Estimates, from a fitted model

Columns: ML-estimated lattice thermal conductivity [W/m·K]; ML-estimated modulus of compression [GPa]; ML-estimated Debye temperature Θ_D [K]
Ca₂ZnSb₂ (space group P6₃/mmc) is 1.33 42.9 255
CuIn₀.₉₄As₀.₀₆S₂ is 4.73 67 274
GeB₂O₄ is 7.9 86 599
PrCo₂As₂ is 5.6 83 315
Rh0.98Au0.02SnTb is 3.02 111 259
FeS₆Ta₃ is 6.9 91 308
RbHgBiTe3 is 0.329 18.9 119
Ho₁₀Ge₂₀Co₉ (space group P4/nmm) is 4.04 115 300
Nb₀.₈₆Co₀.₈₅Ru₀.₁₅Ge is 7.3 202 424
Fe₀.₀₁Al₁.₉₉LiO₃.₅ is 8.4 142 811
TbTeBr (space group P3m1) is 1.68 25.9 162
GdSiSb is 4.23 76 292
Mn4Si6Ir7 is 5.9 209 345
FeZr2BiAs is 5.1 112 290
RuGe₀.₁Sb₂Te₀.₉ (space group Im3̄) is 1.36 80 239
BiIn₂As is 2.36 51 176
GeAsS₃ is 2.67 15.5 207
DyPdSb is 4.67 97 266
TaInAu is 3.98 150 242
LuCuP₂ is 5.3 112 303
Nb₀.₈CoSb₀.₉₆P₀.₀₄ (space group F4̄3m) is 3.99 147 378
Ba3SbAsO3 is 0.99 43.2 220
Ti₂S₂As is 6.7 59 338
PrAu₄As₁₂ is 1.72 83 239
Ba₉Ge₃Na₂O₆Pt is 0.71 47.1 220
La₂Ho₃Ni₁₉Rh₃ is 5.3 145 335
FePdAs₆ is 4.95 102 320
YbSb2O2 is 3.30 70 233
Ti₁.₁₀₈Fe₁.₂₂₂Sb₀.₈₅Li₀.₁₅ is 4.90 128 374
LiN2 is 5.8 32.3 482
BaCa2P2 is 2.84 39.3 294
SnHf₀.₉₄Ge₀.₀₆O₃ is 4.41 44.0 290